Crystal, Symmetry, Case, Method, Ionization potential (IP) [eV]
yttrium copper antimonide (Y3Cu3Sb4), I-43d, (1 1 0) facet, ML-DFT-r2SCAN, 4.5
sodium zinc oxide (Na6ZnO4), P63mc, (10-10) facet, ML-DFT-r2SCAN, 2.5